Values estimated by a neural network for materials that may not exist (not simulated directly)

According to ML-r²SCAN, Pa$_{9}$Se$_{2}$ (space group #55) has an elastic constant (C33) of 167 GPa.
According to ML-r2SCAN+U, ZnV$_{2}$Ta$_{6}$O$_{21}$ (space group #39) has an elastic constant (C33) of 314 GPa.
According to ML-r2SCAN+U, Fe$_{2}$InO$_{5}$B (space group #55) has an elastic constant (C33) of 265 GPa.
At the ML-r²SCAN level, CdPt$_{6}$Mo (space group #123) shows an elastic constant (C33) of 326 GPa.